Estimates, from a fitted model

For each compound: ML-estimated fundamental gap [eV]; ML-estimated atomic volume [Å³ per atom]; ML-estimated bulk modulus B [GPa]
In2ZrBr6 is 2.8 32 15.7
AgAsEuS3 is 1.9 23 37.7
BeN is 3.1 7.1 164
EuPr2O4 is 2.0 16.0 106
Na3SeO4F is 5.3 13.7 37.9
Al3NdS6 is 2.8 21 59
CuHfScSe4 (#74) is 0.78 23 70
K2Cd3B16O28 is 4.5 10.8 75
LiBiSO is 1.4 17.3 57
Al2Zn0.3Cd0.7S4 is 3.9 22 48.7
GaH3O3 is 5.8 8.0 61
PbLu2Se4 is 1.4 26 58
RbLaCdSe3 is 2.6 32 24.4
CuHo2Ge2O8 is 3.1 12.8 127
Cu2Sn0.49Si0.51S3 is 1.5 18.9 78
Cs2FeGe3Se8 is 1.8 30 20.2
Ba2AsBr is 1.7 38 27.2
BaCdGeSe4 is 2.6 30 30.3
Ge3As3Ir is 0.8 19.2 112
AgFeAs2O7 is 2.1 12.7 80
Li5Yb3Bi3Sb7O29 is 3.2 12.2 124
Re3P7 is 0.61 14.6 212
K2CaGeS4 is 3.7 25 26.5
Cs0.02Tl1.98Se is 0.48 31 17.1